Rough figures, taken from calculations and perturbed at random.

For the complex binding energy (Fermi level at the conduction band minimum, positive if bound) of the silicon-phosphorus pair (Si_{C}–P_{C}) in 4H-SiC, approximate HSE yields about 0.2 eV.
Approximate r²SCAN complex binding energy ((Ga_{Si}–Va_{C})[+1] formed from Ga_{Si}[-1] + Va_{C}[+2], positive if bound) for the vacancy-gallium pair (Va_{C}–Ga_{Si}) in 4H-SiC: about 1.64 eV.
For the phosphorus-magnesium pair (P_{Si}–Mg_{Si}) in alpha-quartz SiO₂ (P3₂21, No. 154) (remark: the host may rearrange around Mg_Si–P_Si(+1); the host may rearrange around Mg_Si(0)), approximate r²SCAN gives the complex binding energy ((Mg_{Si}–P_{Si})[+1] formed from Mg_{Si}[0] + P_{Si}[+1], positive if bound) as 1.13 eV.
At the approximate HSE level, the complex binding energy ((Al_{Y}–Ge_{Y})[-3] formed from Al_{Y}[0] + Ge_{Y}[-3], positive if bound) for the germanium-aluminum pair (Ge_{Y}–Al_{Y}) in bixbyite Y₂O₃ (remark: some electrons of Al_Y–Ge_Y(-3) may be the host's own; some electrons of Ge_Y(-3) may be the host's own) is about 0.82 eV.
Checked the approximate HSE complex binding energy (Fermi level at the conduction band minimum, positive if bound) for In on Ga's site next to Sn on Ga's site in wurtzite GaN (P63mc) and got about 0.03 eV.
Result for the magnesium-magnesium pair (Mg_{Si}–Mg_{Si}) in α-quartz SiO₂ (remark: Mg_Si–Mg_Si(-3) may not be converged; Mg_Si–Mg_Si can rearrange into a lower defect), approximate r²SCAN level, complex binding energy ((Mg_{Si}–Mg_{Si})[-3] formed from Mg_{Si}[-2] + Mg_{Si}[-1], positive if bound): -0.8 eV.
Evaluating the complex binding energy (Fermi level at the host's own trapped hole's level, positive if bound) for the titanium-silicon pair (Ti_{Hf}–Si_{Hf}) in monoclinic HfO₂ (P2₁/c, No. 14) (remark: the host may rearrange around Si_Hf–Ti_Hf(+2)) with approximate HSE gives about 0.7 eV.
Note on the calcium-carbon pair (Ca_{Al}–C_{N}) in wurtzite AlN (P6₃mc, No. 186): complex binding energy ((C_{N}–Ca_{Al})[0] formed from C_{N}[0] + Ca_{Al}[0], positive if bound) with approximate r²SCAN is 1.1 eV.
Estimated complex binding energy ((Al_{Hf}–Nb_{Hf})[+1] formed from Al_{Hf}[0] + Nb_{Hf}[+1], positive if bound) for Al on Hf's site next to Nb on Hf's site in monoclinic HfO2 (P21/c) (approximate r²SCAN): about 0.2 eV.
